These notes report only estimates from a machine-learned model of what the named methods would give, not calculations or measurements. Some random noise has been added.

The value we adopt for the ML-predicted HSE06 binding energy (cost of moving the two defects far apart, all species neutral) of a complex of Ru substituting for Si and one Zr atom in an interstitial position at nearest-neighbour separation in Si (Fd-3m) is about 1.9 eV.
The table lists the ML-predicted HSE06 binding energy (energy released when two neutral defects form a neutral pair) for As on the Si sublattice and Hf on the Si sublattice in adjacent positions in the silicon lattice as about 0.7 eV.
Applied to one C atom in an interstitial position at the buried interface of amorphous SiO2-covered Si(001) (remark: an idealized interface; a learned potential made the glass), ML-predicted r2SCAN gives the segregation energy (final minus initial energy as the dopant leaves the semiconductor interior for the best interface site) as -0.6 eV.
[ML-predicted r2SCAN+rVV10] The film-substrate work of separation (including relaxation, with the impurity remaining on the surface where it is more stable) for the La(111)-on-CrB-type VB(101) interface carrying S at 9.9 atoms per nm² (remark: this method has passed no lab check, and failed one on pairs that react) is about 1.62 J/m2.
With exchange and correlation described by ML-predicted HSE06, the neutral-pair binding energy for interstitial Mn and N substituting for O on neighbouring sites in Cu2O is about 2.3 eV.
Here the trap binding energy (last interstitial only, all species neutral, positive if trapped) for an interstitial Ag atom attached to a dopant-vacancy complex of composition Be2V in germanium is given by ML-predicted HSE06 as 3.35 eV.
Based on ML-predicted HSE06, the complex binding energy (sum of the two neutral formation energies minus that of the neutral pair) for a defect pair in SiGe, ordered as zinc blende (the real alloy is random) with a single B atom replacing Ge next to an interstitial S atom is estimated at 1.1 eV.
The ML-predicted r2SCAN value of the bulk-to-interface transfer energy (dopant energy at the best interface site minus that in the semiconductor) for a single Be atom replacing Si at the plane of contact between HfN and Si(111) (remark: an idealized interface) is -1.5 eV.
Going by ML-predicted HSE06, the overall cluster binding energy (all species neutral, positive when more stable than the fully separated parts) for the B3PV complex in Si should be 3.9 eV.
For the defect-defect binding energy of the 1NN complex of a single Pd atom replacing Si with one F atom in an interstitial position in SiO2 (P3221) (remark: all defects neutral), ML-predicted HSE06 yields 2.8 eV.
The segregation energy (minimum dopant energy over interface sites minus its energy within the semiconductor) for interstitial Mo at the LaGe/SiGe(110) interface (remark: an idealized interface), according to ML-predicted r2SCAN, is -1.2 eV.
